These calculated values have been blurred a little, so none is exact.

Within approximate HSE06 hybrid DFT, the binding energy of the complex (> 0 is attractive) for E$_F$ at midgap for the silicon–silicon complex ($\mathrm{Si_{Ge}}$–$\mathrm{Si_{Ge}}$) in tetragonal germania comes to about -0.20 eV.
As for the phosphorus–phosphorus complex ($\mathrm{P_{Si}}$–$\mathrm{P_{Si}}$) in hafnon (hafnium silicate), the binding energy of the complex (> 0 is attractive) for ($\mathrm{P_{Si}}$–$\mathrm{P_{Si}}$)$^{0}$ formed from $\mathrm{P_{Si}}^{-1}$ + $\mathrm{P_{Si}}^{+1}$ with approximate r2SCAN meta-GGA comes out at about 0.11 eV.
Approximate HSE06 hybrid DFT | the magnesium–nitrogen complex ($\mathrm{Mg_{In}}$–$\mathrm{N_{P}}$) in zinc-blende indium phosphide (F$\bar{4}$3m, No. 216) | binding energy of the complex (> 0 is attractive) for E$_F$ at midgap | 0.45 eV
Approximate HSE06 hybrid DFT | Be on Ga's site next to Ca on Ga's site in wurtzite GaN (P63mc) | binding energy of the complex (> 0 is attractive) for ($\mathrm{Be_{Ga}}$–$\mathrm{Ca_{Ga}}$)$^{0}$ formed from $\mathrm{Be_{Ga}}^{0}$ + $\mathrm{Ca_{Ga}}^{0}$ | about 1.0 eV
For the magnesium–titanium complex ($\mathrm{Mg_{Hf}}$–$\mathrm{Ti_{Hf}}$) in monoclinic hafnia, we find the approximate HSE06 hybrid DFT binding energy of the complex (> 0 is attractive) for ($\mathrm{Mg_{Hf}}$–$\mathrm{Ti_{Hf}}$)$^{0}$ formed from $\mathrm{Mg_{Hf}}^{0}$ + $\mathrm{Ti_{Hf}}^{0}$ to be 0.2 eV.
Estimated binding energy of the complex (> 0 is attractive) for ($\mathrm{Ge_{Y}}$–$\mathrm{O_{i}}$)$^{+2}$ formed from $\mathrm{Ge_{Y}}^{+1}$ + $\mathrm{O_{i}}^{+1}$ for Ge on Y's site next to interstitial O in cubic Y2O3 (Ia-3) (approximate PBE0): about 0.88 eV.
With exchange and correlation described by approximate r2SCAN meta-GGA, the binding energy of the complex (> 0 is attractive) for ($\mathrm{B_{Ga}}$–$\mathrm{O_{N}}$)$^{+1}$ formed from $\mathrm{B_{Ga}}^{0}$ + $\mathrm{O_{N}}^{+1}$ for B on Ga's site next to O on N's site in wurtzite GaN (P63mc) is 0.78 eV.
Property: binding energy of the complex (> 0 is attractive) for ($\mathrm{N_{O}}$–$\mathrm{Y_{Hf}}$)$^{-2}$ formed from $\mathrm{N_{O}}^{-1}$ + $\mathrm{Y_{Hf}}^{-1}$; system: the nitrogen–yttrium complex ($\mathrm{N_{O}}$–$\mathrm{Y_{Hf}}$) in ordered Hf$_{0.5}$Zr$_{0.5}$O$_2$ (Pc, No. 7, alloy with ordered site occupancy); approximate HSE06 hybrid DFT value: -0.2 eV.
This section concerns the oxygen–vacancy complex ($\mathrm{O_{N}}$–$\mathrm{Va_{N}}$) in α-gallium nitride, whose binding energy of the complex (> 0 is attractive) for ($\mathrm{O_{N}}$–$\mathrm{Va_{N}}$)$^{+4}$ formed from $\mathrm{O_{N}}^{+1}$ + $\mathrm{Va_{N}}^{+3}$ in approximate r2SCAN meta-GGA is about -1.45 eV.
For the carbon–vacancy complex ($\mathrm{C_{As}}$–$\mathrm{Va_{As}}$) in c-boron arsenide (remark: C_As–v_As(-1) can rearrange into a lower defect; v_As(0) can rearrange into a lower defect), the approximate HSE06 hybrid DFT binding energy of the complex (> 0 is attractive) for ($\mathrm{C_{As}}$–$\mathrm{Va_{As}}$)$^{-1}$ formed from $\mathrm{C_{As}}^{-1}$ + $\mathrm{Va_{As}}^{0}$ is about 0.61 eV.
[approximate HSE06 hybrid DFT] The binding energy of the complex (> 0 is attractive) for E$_F$ at the CBM for Mg on In's site next to S on P's site in zinc-blende InP (F-43m) is about 0.6 eV.
We consider the titanium–fluorine complex ($\mathrm{Ti_{Hf}}$–$\mathrm{F_{i}}$) in monoclinic hafnia (remark: Ti_Hf–F_i can rearrange into a lower defect; F_i can rearrange into a lower defect), for which the approximate HSE06 hybrid DFT binding energy of the complex (> 0 is attractive) for ($\mathrm{Ti_{Hf}}$–$\mathrm{F_{i}}$)$^{-2}$ formed from $\mathrm{Ti_{Hf}}^{-1}$ + $\mathrm{F_{i}}^{-1}$ is about 0.3 eV.
The approximate HSE06 hybrid DFT binding energy of the complex (> 0 is attractive) for ($\mathrm{N_{O}}$–$\mathrm{Va_{O}}$)$^{+5}$ formed from $\mathrm{N_{O}}^{+3}$ + $\mathrm{Va_{O}}^{+2}$ for N on O's site next to a vacancy of O in rhombohedral LaAlO3 (R-3c) (remark: N_O–v_O(+5) may not be converged) is about -0.49 eV.
In this work, the binding energy of the complex (> 0 is attractive) for E$_F$ at midgap for the nitrogen–nitrogen complex ($\mathrm{N_{O}}$–$\mathrm{N_{O}}$) in wurtzite zinc oxide (P6$_3$mc, No. 186) at the approximate HSE06 hybrid DFT level is 1.84 eV.
When the calcium–vacancy complex ($\mathrm{Ca_{Al}}$–$\mathrm{Va_{Al}}$) in sapphire (aluminum oxide) (remark: Ca_Al–v_Al can rearrange into a lower defect; v_Al can rearrange into a lower defect) is treated with approximate PBE0, the binding energy of the complex (> 0 is attractive) for ($\mathrm{Ca_{Al}}$–$\mathrm{Va_{Al}}$)$^{-2}$ formed from $\mathrm{Ca_{Al}}^{-1}$ + $\mathrm{Va_{Al}}^{-1}$ is about 0.28 eV.
Method: approximate HSE06 hybrid DFT; property: binding energy of the complex (> 0 is attractive) for ($\mathrm{Va_{As}}$–$\mathrm{H_{i}}$)$^{-1}$ formed from $\mathrm{Va_{As}}^{0}$ + $\mathrm{H_{i}}^{-1}$; structure: the vacancy–hydrogen complex ($\mathrm{Va_{As}}$–$\mathrm{H_{i}}$) in cubic boron arsenide (remark: v_As–H_i(-1) can rearrange into a lower defect; v_As–H_i can rearrange into a lower defect; v_As(0) can rearrange into a lower defect); value: about 3.8 eV.
The approximate PBE0 prediction for the binding energy of the complex (> 0 is attractive) for ($\mathrm{Al_{Mg}}$–$\mathrm{Al_{Mg}}$)$^{+2}$ formed from $\mathrm{Al_{Mg}}^{+1}$ + $\mathrm{Al_{Mg}}^{+1}$ of the aluminum–aluminum complex ($\mathrm{Al_{Mg}}$–$\mathrm{Al_{Mg}}$) in periclase (magnesium oxide) is -0.1 eV.
Evaluating the binding energy of the complex (> 0 is attractive) for ($\mathrm{Sn_{In}}$–$\mathrm{H_{i}}$)$^{0}$ formed from $\mathrm{Sn_{In}}^{+1}$ + $\mathrm{H_{i}}^{-1}$ for the tin–hydrogen complex ($\mathrm{Sn_{In}}$–$\mathrm{H_{i}}$) in zinc-blende indium phosphide with approximate r2SCAN meta-GGA gives 0.96 eV.
